Throughout this document, values are a machine-learned model's estimates of what the named functional would produce, not calculations or measurements. Some random noise has been added.

Turning to a complex of one vacancy and two Se and one B on adjoining lattice sites in germanium, the ML-predicted HSE06 vacancy-dopant cluster binding energy (amount by which the neutral cluster lies below all its isolated neutral parts) amounts to about 4.8 eV.
The ML-predicted HSE06 value of the pair binding energy (energy of the isolated neutral defects minus that of the neutral pair) for an extra Zr atom between lattice sites and N substituting for O in adjacent positions in the hexagonal La2O3 lattice is 4.1 eV.
According to ML-predicted r2SCAN, the interfacial dopant segregation energy for Te on a host lattice site located at the SiGe(110)/Tl boundary (remark: an idealized interface) equals -3.11 eV.
Property: segregation energy per atom (most stable interface position minus a position inside the semiconductor); system: Bi at a site normally held by Si in the interfacial region of Os/Si(001) (remark: an idealized interface); ML-predicted r2SCAN value: -0.92 eV.
With exchange and correlation described by ML-predicted HSE06, the total neutral-cluster binding energy for the vacancy-centred N2Sb2V cluster in Si is 8.3 eV.
Question: For the Cl-on-Si substitution paired with the Mn_Si substitutional defect at nearest-neighbour distance in silicon, what is the neutral-state binding energy in ML-predicted HSE06? Answer: 2.2 eV.
The entry for W occupying one Ge site and interstitial Co in adjacent positions in the SiGe lattice records the ML-predicted HSE06 binding energy (cost of moving the two defects far apart, all species neutral) as 1.8 eV.
As for the Ca monovacancy and the Ni_Ca substitutional defect on neighbouring sites in CaF2, the neutral-state binding energy with ML-predicted HSE06 comes out at 5.9 eV.
Going by ML-predicted HSE06, the binding energy (drop in energy from two distant neutral defects to one neutral pair) for the product of an interstitial Au atom falling into a vacancy on the Ga sublattice in InGaZnO4 (P2/m) should be 5.2 eV.
We report the ML-predicted HSE06 incremental binding energy (separate cluster and interstitial minus the combined complex, all neutral) for one Hf atom in an interstitial position attached to a vacant site bordered by two In in substitutional positions in Si as about 2.5 eV.
Question: For an interstitial Au atom with the Ga-on-Si substitution as its nearest neighbour in SiGe, ordered as zinc blende (the real alloy is random) (remark: all defects neutral), what is the pair binding energy in ML-predicted HSE06? Answer: 1.20 eV.
Density functional theory with ML-predicted r2SCAN puts the interfacial dopant segregation energy for an interstitial Sc atom at the junction of Ta2B and Si(111) (remark: an idealized interface) at about -2.9 eV.
Here the defect binding energy (pair and separate parts all uncharged, positive means bound) for one Au atom in an interstitial position immediately neighbouring Pt on the Zn sublattice in ZnTe (F-43m) is given by ML-predicted HSE06 as 1.90 eV.
Entry for Sr on Si(111) with the Zn interstitial at the interface (remark: an idealized interface): ML-predicted r2SCAN bulk-to-interface segregation energy = -2.9 eV.
In ML-predicted HSE06, the neutral-pair binding energy (positive when the pair is more stable than its separate neutral parts) associated with the 1NN complex of B at a site normally held by Ge with Sn substituting for Si in SiGe (F-43m) is about 0.2 eV.
For Al3Sc(111) in contact with Ti-ended TiB2(0001) (aluminium diboride structure) across an interface containing 9.7 N atoms per square nanometre (remark: this method has passed no lab check, and failed one on pairs that react), the interfacial work of separation (both surfaces relaxed, impurity retained by the one that binds it more strongly) expected from ML-predicted r2SCAN+rVV10 is about 3.5 J/m².
